ML-r2SCAN and HSE06 predicts that Ba<sub>2</sub>(SbO<sub>4</sub>)F (C2/c, No. 15) has a high-frequency relative permittivity of 3.03.
ML-r2SCAN+U and HSE06 gives RbFeN<sub>3</sub>·2H<sub>2</sub>O (Pcca, No. 54) a high-frequency relative permittivity of 2.91.
ML-r2SCAN and HSE06 predicts that K<sub>4</sub>Al<sub>3</sub>Si<sub>3</sub>O<sub>12</sub>Cl sodalite has a high-frequency relative permittivity of 2.19.
ML-DFT (r2SCAN) predicts that CoLa<sub>4</sub>Ti<sub>4</sub>O<sub>15</sub> (P-3c1, No. 165) has a high-frequency relative permittivity of 5.89.
ML-HSE06, on the structure from r2SCAN+rVV10 gives K4Ag2AsP (Amm2) a HSE06 electronic dielectric constant of 5.90.
ML-r2SCAN+U predicts that UMoO6 (R-3) has a high-frequency relative permittivity of 6.11.
ML-hybrid DFT (HSE06) predicts that Rb2KF3 (Immm) has a high-frequency relative permittivity of 1.96.
ML-DFT (r2SCAN) gives Ba<sub>2</sub>CaMoO<sub>6</sub> (I4/m, No. 87) a r2SCAN high-frequency relative permittivity of 4.51.
ML-DFT (r2SCAN) gives baria (Fm-3m, No. 225) a high-frequency relative permittivity of 4.00.
ML-r2SCAN and r2SCAN+rVV10 gives Sr<sub>3</sub>Ca<sub>5</sub>S<sub>8</sub> (R-3m, No. 166) a high-frequency relative permittivity of 4.49.
ML-DFT (r2SCAN) predicts that Ag<sub>6</sub>Cr<sub>2</sub>O<sub>7</sub>IF<sub>3</sub> (P1, No. 1) has a high-frequency relative permittivity of 5.47.
ML-DFT (r2SCAN) predicts that MgSn<sub>2</sub>Mn<sub>2</sub>O<sub>7</sub> (P-42<sub>1</sub>m, No. 113) has a high-frequency relative permittivity of 4.07.